Properties predicted by machine learning for real and hypothetical materials (not calculations).

ML-r2SCAN run on NiMo2O7(010) slab in P21/c finished: E_vac − E_VBM = 8.26 eV
ML-r2SCAN+rVV10 run on SrCa3Ga3As5(112) slab in Pnma finished: E_vac − E_VBM = 3.80 eV